Learned estimates of DFT results for known or invented materials (not calculations)

Compound	Space group	Case	Method	Remark	Result
Rh with Cd in solid solution (450 K)	-	-	ML-r²SCAN	-	free energy of grain boundary segregation -0.61 eV
BaCu4Se3	Cmcm	-	ML-r2SCAN and PBEsol+U	-	static k value 24.2
BaTi2O5	Pnma	Ta on Ti's site	ML-DD-RSH-CAM	further charges may be stable	(0/−) charge transition level above the VBM 5.65 eV
LiBaPO4	P31c	-	ML-PBE0	-	predicted bandgap 7.22 eV
La2Ta2Se7Cl2	C2/m	-	ML-r²SCAN	-	average electron effective mass 0.84 m0
ZnPd on amorphous HfO2	-	-	ML-r²SCAN	a learned potential made the glass; this method failed a lab check	metal gate effective work function 4.15 eV
amorphous 63Ta2O5-21Al2O3-16La2O3 (mol%)	-	-	ML-r2SCAN+rVV10	a learned potential made the glass	ρ 6.85 g cm⁻³
CuPd(110) on TiSi-ended Ti5Si3(0001) (Mn5Si3 structure)	-	-	ML-r2SCAN+rVV10	this method failed a lab check	reversible work per unit area to separate the interface into two free surfaces 3.87 J/m2
Rb2AgNdBr6 (211)	Fm-3m	-	ML-r2SCAN+rVV10	-	surface energy per unit area 0.27 J/m2
Sr2CaTi6Be3N12	P1	at a temperature of 300 K	ML-r²SCAN	-	lattice thermal conductivity κ_pure of isotopically pure material 5.1 W/m-K
amorphous Ge9P5In86 alloy	-	-	ML-r2SCAN with HSE06's shift	a learned potential made the glass; this method failed a lab check	predicted Tauc optical gap 0.78 eV
amorphous Si0.9Mg0.1O1.9 gate dielectric on Ge	-	-	ML-r2SCAN with hybrid band edges	a learned potential made the glass; this method failed a lab check	electron tunneling barrier 4.27 eV
BaYCuTe3	Cmcm	potassium replacing barium	ML-r2SCAN+rVV10 with HSE06 band edges	further charges may be stable	(0/−) charge transition level above the VBM 0.01 eV
Fe2PdI3Br3	Pnma	-	ML-r2SCAN+U	-	elastic shear modulus 5.0 GPa
CuInS2(101)/HfPdSn(110) interface	-	-	ML-r2SCAN+rVV10 with HSE06 band edges	-	valence band offset (CuInS2 relative to HfPdSn) -0.61 eV
Hg0.25Cd0.6875Mg0.0625Te–InAs0.625P0.375 heterointerface, strained to GaSb (001)	-	-	ML-HSE06 with spin–orbit coupling	this method failed a lab check	valence band offset (Hg0.25Cd0.6875Mg0.0625Te relative to InAs0.625P0.375) 0.32 eV